Q: What does ML-r2SCAN+rVV10 give for P4/mbm Hf3Ge2(100) on I4/mmm Sr4As2O(001)?
A: The shortest distance across the interface is 2.69 Å.

Q: What does ML-r2SCAN+rVV10 give for Pm-3n Cr3Si (110) covered by Pm-3m VTc (110)?
A: The shortest distance across the interface is 2.33 Å.

Task: estimate the ML-r2SCAN+rVV10 result for P6_3/mmc Re (0001) covered by P6_3/mmc Cd (0001), fit 2.
Answer: shortest distance across the interface 2.83 Å

Task: estimate the ML-r2SCAN+rVV10 result for F-43m ScAuSn (110) covered by R32 Ni3Se2 (10-11).
Answer: shortest distance across the interface 2.50 Å

Task: estimate the ML-r2SCAN+rVV10 result for Pm-3m NiAl(110) on Pm-3m VRh3(111).
Answer: shortest distance across the interface 2.46 Å

Task: estimate the ML-r2SCAN+rVV10 result for P6_3/mmc MoTe2 (0001) covered by Fd-3m TiW (111) [bcc (111)].
Answer: shortest distance across the interface 2.71 Å

Q: What does ML-r2SCAN+rVV10 give for R-3c InF3 (10-14) covered by P4/nmm AcOCl (001), fit 2?
A: The shortest distance across the interface is 2.37 Å.

Q: What does ML-r2SCAN+rVV10 give for P6_3/mmc Ti3Al (10-10) covered by I4_1md NbAs (001), fit 2?
A: The shortest distance across the interface is 2.56 Å.

Task: estimate the ML-r2SCAN+rVV10 result for Pmn2_1 Cu2CdSiSe4 (010) covered by Cmc2_1 Cs2Se3 (110).
Answer: shortest distance across the interface 2.51 Å

Task: estimate the ML-r2SCAN+rVV10 result for Pm-3n V3Ge (100) covered by Fm-3m MgO (100).
Answer: shortest distance across the interface 1.99 Å

Q: What does ML-r2SCAN+rVV10 give for F-43m BeSe (110) covered by P4_2/mnm IrO2 (100)?
A: The shortest distance across the interface is 1.50 Å.

Q: What does ML-r2SCAN+rVV10 give for P-4m2 AlGaAs2 (112) [zincblende (110)] covered by P6_3mc AlN (10-10)?
A: The shortest distance across the interface is 1.89 Å.

Q: What does ML-r2SCAN+rVV10 give for P4/nmm BiOCl(001) on Pmn21 AgCu2PS4(010)?
A: The shortest distance across the interface is 3.16 Å.

Q: What does ML-r2SCAN+rVV10 give for P6/mmm VB2(10-11) on Fm-3m PbTe(111)?
A: The shortest distance across the interface is 2.63 Å.

Task: estimate the ML-r2SCAN+rVV10 result for I4mm Pb2ZrTiO6 (110) [perovskite (100)] covered by R3m MoS2 (0001).
Answer: shortest distance across the interface 2.90 Å

Task: estimate the ML-r2SCAN+rVV10 result for F-43m CuI (110) covered by Fm-3m TiN (100).
Answer: shortest distance across the interface 2.13 Å

Q: What does ML-r2SCAN+rVV10 give for Pmc2_1 AlInN2 (010) [wurtzite (10-10)] covered by Fm-3m BaO (100), fit 3?
A: The shortest distance across the interface is 2.24 Å.

Task: estimate the ML-r2SCAN+rVV10 result for R-3m KBiS2(10-14) on F-43m GaP(110).
Answer: shortest distance across the interface 2.31 Å

Task: estimate the ML-r2SCAN+rVV10 result for F-43m InP (110) covered by I4/mcm W5Si3 (101).
Answer: shortest distance across the interface 2.32 Å

Q: What does ML-r2SCAN+rVV10 give for Fm-3m CaO (100) covered by I4_1/amd Sn (110)?
A: The shortest distance across the interface is 2.24 Å.

Q: What does ML-r2SCAN+rVV10 give for P6_3mc ZnO (11-20) covered by Fd-3m ScNi2 (100)?
A: The shortest distance across the interface is 1.96 Å.

Q: What does ML-r2SCAN+rVV10 give for P6_3/mmc Co (0001) covered by I4_1md NbAs (103)?
A: The shortest distance across the interface is 2.29 Å.

Task: estimate the ML-r2SCAN+rVV10 result for R3m GeTe (11-20) covered by Pm-3m PrCd (110).
Answer: shortest distance across the interface 2.74 Å

Task: estimate the ML-r2SCAN+rVV10 result for P-62m Pd2Si(10-10) on R-3 CrGeTe3(0001).
Answer: shortest distance across the interface 2.68 Å